{"formula": "barium silver indium telluride (BaAgInTe3)", "sg": "Cmcm, no. 63", "case": "(0 0 1) facet", "xc": "ML-r2SCAN", "E_surf [J/m^2]": 0.30}
{"formula": "ordered Mg0.5Zn0.5Se", "sg": "P3m1, no. 156", "case": "neodymium replacing zinc", "xc": "ML-r2SCAN+rVV10 with HSE06 band edges", "remark": "further charges may be stable; 4f levels left out", "(0/1+) thermodynamic transition level above the valence band edge [eV]": 2.73}
{"formula": "barium zirconium silicide (Ba3Zr3Si2)", "sg": "Cmcm, no. 63", "xc": "ML-rev-vdW-DF2", "estimated Eg [eV]": 0.00}
{"formula": "Zr3Zn5Ni2Rh3 intermetallic", "sg": "P21/m, no. 11", "xc": "ML-r2SCAN", "Drude plasma energy ħΩ_p [eV]": 3.14}
{"formula": "thallium nickel actinium iodide (TlNiAcI6)", "sg": "P312, no. 149", "xc": "ML-r2SCAN+U+rVV10", "formation energy from the elements [eV/atom]": -0.98}
{"formula": "amorphous Ta–H (93 at.% Ta and 7 at.% H, 2.277 g/cc)", "xc": "ML-r2SCAN+rVV10", "remark": "a learned potential made the glass", "formation energy [eV/atom]": 0.31}
{"formula": "amorphous Si–Te–Se (12 at.% Si, 15 at.% Te and 73 at.% Se)", "xc": "ML-r2SCAN+rVV10", "remark": "a learned potential made the glass", "modulus of elasticity [GPa]": 13.2}
{"formula": "Zr3Ge6SbMoPd5", "sg": "P4/mmm, no. 123", "xc": "ML-r2SCAN", "formation energy from the elements [eV/atom]": -0.54}
{"formula": "Cu7VSc7Ba8Se11S14", "sg": "C2/c, no. 15", "xc": "ML-r2SCAN", "formation energy from the elements [eV/atom]": -1.79}
{"formula": "ordered ZnSe0.25S0.75", "sg": "R3m, no. 160", "case": "lithium replacing zinc, defect formation energy minimized over growth conditions", "xc": "ML-r2SCAN with HSE06 band edges", "remark": "further charges may be stable", "defect formation energy with EF halfway between the VBM and CBM [eV]": -0.30}
{"formula": "LiInP2", "sg": "P-421m", "case": "(001) surface, from the bulk band edges", "xc": "ML-r2SCAN+rVV10", "ionization energy [eV]": 4.25}
{"formula": "ScZrP2S2", "sg": "Imm2", "xc": "ML-HSE06", "estimated Eg [eV]": 0.00}
{"formula": "junction between SrZrxSn1−xO3 (x = 0.5) and BaxPb1−xZrO3 (x = 0.5), coherently strained to (001)-oriented KNbO3", "xc": "an ML model of a dielectric-dependent hybrid + SOC", "remark": "this method failed a lab check", "band offset VBM(first layer) − VBM(second layer) [eV]": -1.31}
{"formula": "Ibam SiS2(010) on F-43m ScPtSb(100)", "xc": "ML-r2SCAN+rVV10 with HSE06 band edges", "band offset VBM(film) − VBM(substrate) [eV]": -3.17}
{"formula": "La7SeI3Br5 (0001)", "sg": "P-3m1, no. 164", "xc": "ML-r2SCAN+D4", "work function φ [eV]": 3.66}
{"formula": "P4/nmm CaHI (001) covered by Fm-3m NaBr (100)", "xc": "ML-r2SCAN+rVV10", "remark": "this method failed a lab check", "ideal work of separation [J/m^2]": 0.19}